Neural-network predictions for known or invented materials

crystal; functional; electron barrier [eV]
Pt3Sn(111) coating on Sc2O3(110); ML-r2SCAN+rVV10 with HSE06 band edges; 2.86
Cu3Au(111) on Y2O3(110) (bixbyite structure); ML-r2SCAN+rVV10 with HSE06 band edges; 2.62
Ru(0001) coating on Sr2TiO4(001); ML-r2SCAN+rVV10 with HSE06 band edges; 0.83
Ir(111) coating on KMgF3(110); ML-r2SCAN+rVV10 with HSE06 band edges; 4.09
Ag(001) coating on Sn-ended SrSnO3(010); ML-r2SCAN+rVV10 with HSE06 band edges; 0.96
V(110) coating on BaO-ended BaTiO3(001); ML-r2SCAN+rVV10 with HSE06 band edges; -0.06
Hf(0001) coating on Sr-ended SrZrO3(010); ML-r2SCAN+rVV10 with HSE06 band edges; 0.74
Pt(001) coating on CaZrO3(001); ML-r2SCAN+rVV10 with HSE06 band edges; 2.63
K(110) coating on YTaO4(010); ML-r2SCAN+rVV10 with HSE06 band edges; 0.42
Pb(111) on LaOCl(001) (matlockite structure); ML-r2SCAN+rVV10 with HSE06 band edges; 1.47
Fe(110) coating on NaCl(001); ML-r2SCAN+rVV10 with HSE06 band edges; 2.46
Nb(110) coating on Ta2O5(111); ML-r2SCAN+rVV10 with HSE06 band edges; 0.66
CuZn(110) coating on LiYF4(101); ML-r2SCAN+rVV10 with HSE06 band edges; 4.14
Pt3Sn(111) coating on LiF(001); ML-r2SCAN+rVV10 with HSE06 band edges; 6.44
Zn(0001) coating on rutile-structured GeO2(110); ML-r2SCAN+rVV10 with HSE06 band edges; 0.22
Os(0001) on BP(110) (zinc blende structure); ML-r2SCAN+rVV10 with HSE06 band edges; 1.38
Ga(010) coating on KCl(110); ML-r2SCAN+rVV10 with HSE06 band edges; 2.83
Ni(001) coating on KCl(110); ML-r2SCAN+rVV10 with HSE06 band edges; 2.26
Cu(111) coating on YOF(0001); ML-r2SCAN+rVV10 with HSE06 band edges; 3.34
TiN(001) coating on CaMoO4(001); ML-r2SCAN+rVV10 with HSE06 band edges; 0.34
CuAu(101) coating on tetragonal zirconia-structured ZrO2(101); ML-r2SCAN+rVV10 with HSE06 band edges; 1.83
Zn(0001) on LaScO3(100) (orthorhombic perovskite structure); ML-r2SCAN+rVV10 with HSE06 band edges; 2.24
Ir(111) on BeO(11−20) (wurtzite structure); ML-r2SCAN+rVV10 with HSE06 band edges; 5.76
Ir(001) on LaGaO3(010) (orthorhombic perovskite structure); ML-r2SCAN+rVV10 with HSE06 band edges; 2.91
Bi(0001) coating on ZnTiO3(0001); ML-r2SCAN+rVV10 with HSE06 band edges; 2.25
RuAl(110) coating on Y2SiO5(001); ML-r2SCAN+rVV10 with HSE06 band edges; 3.19
Co(0001) on ZnGa2O4(001) (spinel structure); ML-r2SCAN+rVV10 with HSE06 band edges; 1.12
Pt3Sn(111) coating on GaPO4(01−12); ML-r2SCAN+rVV10 with HSE06 band edges; 2.93
Cu3Au(111) coating on corundum-structured Al2O3(11−20); ML-r2SCAN+rVV10 with HSE06 band edges; 3.39
Sr(111) coating on LiAlO2(100); ML-r2SCAN+rVV10 with HSE06 band edges; 0.87
Hf(0001) coating on ZnAl2O4(001); ML-r2SCAN+rVV10 with HSE06 band edges; 1.58
Y(0001) coating on CaZrO3(001); ML-r2SCAN+rVV10 with HSE06 band edges; 0.75